Surrogate-model predictions for possibly hypothetical materials (not simulated directly).

We ran ML-r2SCAN+rVV10 on the VSe2/MoTe2 monolayer contact and found that its ideal work of separation (unrelaxed) is 0.3 J/m².

We ran ML-r2SCAN+rVV10 on the Mg(10-10)/h-BN monolayer contact and found that its ideal work of separation (unrelaxed) is 0.2 J/m².

When the Cu(100)/ZrSe2 monolayer contact is calculated with ML-r2SCAN+rVV10, the ideal work of separation (unrelaxed) is 1.1 J/m².

When monolayer GaTe on NbC(100) is calculated with ML-r2SCAN+rVV10, the ideal work of separation (unrelaxed) is 0.5 J/m².

We ran ML-r2SCAN+rVV10 on monolayer GaS on Ag(100) and found that its ideal work of separation (unrelaxed) is 0.5 J/m².

When the TiSe2/MoSSe monolayer (Se side down) contact is calculated with ML-r2SCAN+rVV10, the ideal work of separation (unrelaxed) is 0.3 J/m².

When the RuO2(110)/MoSi2N4 monolayer contact is calculated with ML-r2SCAN+rVV10, the ideal work of separation (unrelaxed) is 0.4 J/m².

When monolayer GeS on Ta(110) is calculated with ML-r2SCAN+rVV10, the ideal work of separation (unrelaxed) is 5.1 J/m².